YCsCr2O8 [#82] by ML-DFT-r2SCAN -> static dielectric constant 11